All results below come from a machine-learned surrogate that estimates what the named method would give; none is a calculation or measurement. Some random noise has been added.

Modelling Cl on the Ge sublattice directly beside one N atom in an interstitial position in germanium with estimated HSE06, one finds that the pair dissociation energy (energy needed to split the neutral pair into isolated neutral defects) is about 1.8 eV.
Applied to a single Li interstitial located at the SiGe(001)/V5Si3 boundary (remark: an idealized interface), estimated r2SCAN gives the best-site segregation energy as -1.2 eV.
The pair stabilization energy (energy saved by combining two neutral defects into a neutral complex) for the first-neighbour pair formed by the La_Ge substitutional defect and Sr at a site normally held by Ge in Ge (Fd-3m), according to estimated HSE06, is 2.3 eV.
For reference, the estimated HSE06 pairing energy (isolated neutral defects minus neutral pair, positive if bound) for the 1NN complex of one vanadium atom in an interstitial position with Mo substituting for Si in Si (Fd-3m) is about 2.52 eV.
Turning to a substitutional In atom at the interface that SiGe(001) forms with Pt3Si (cementite type) (remark: an idealized interface), the estimated r2SCAN minimum segregation energy (interface minus semiconductor interior, at the most favourable site) amounts to about -1.3 eV.
The estimated r2SCAN functional places the bulk-to-interface transfer energy (dopant energy at the best interface site minus that in the semiconductor) for the Sn_Si substitutional defect at the plane of contact between Mo3Si (A15) and Si(110) (remark: an idealized interface) at -0.64 eV.
The attachment energy (one extra neutral interstitial joining a neutral cluster, positive if bound) obtained with estimated HSE06 for an extra Fe atom between lattice sites attached to a vacancy decorated with four Bi on adjacent substitutional sites in Si (Fd-3m) is 0.8 eV.
If estimated HSE06 is used for a complex of the Ga-on-Si substitution and the F-on-C substitution at nearest-neighbour separation in SiC (P63mc), the resulting binding energy (cost of moving the two defects far apart, all species neutral) is 3.8 eV.
Modelling the P_O substitutional defect directly beside an interstitial Fe atom in anatase TiO2 with estimated HSE06, one finds that the neutral binding energy (referenced to the two isolated neutral defects, positive if pairing is favoured) is 1.8 eV.
Result for silicon containing a single Ta interstitial and interstitial Ni as nearest neighbours, estimated HSE06 level, complex binding energy (sum of the two neutral formation energies minus that of the neutral pair): 0.96 eV.
If estimated r2SCAN is used for P on a host lattice site at the interface of Ge(111) with an overlayer of ScAs (rock salt) (remark: an idealized interface), the resulting bulk-to-interface segregation energy is -0.7 eV.
What does estimated r2SCAN give for the interfacial segregation energy of one Al atom in place of a host Ge atom at the interface that Ge(110) forms with CaSi (remark: an idealized interface)? 0.09 eV.
We report the estimated HSE06 pair binding energy (neutral charge states, negative if unbound) for C on the Al sublattice adjacent to S occupying one O site in α-Al2O3 as about -0.2 eV.
With exchange and correlation described by estimated r2SCAN, the energy of segregation (dopant at the optimal interface site minus dopant in the semiconductor) for an interface between ZrGe and Si(001) containing substitutional Mg (remark: an idealized interface) is about -2.8 eV.
If you need the neutral-state binding energy for a vacancy on the Ge sublattice paired with substitutional Ni on the Ge site at nearest-neighbour distance in rutile GeO2, estimated HSE06 gives about 0.6 eV.
The estimated r2SCAN functional places the best-site segregation energy (interface minus semiconductor interior) for the Ta interstitial at the buried interface of Y3Si5 (AlB2 type with ordered vacancies)-covered Ge(001) (remark: an idealized interface) at -2.7 eV.
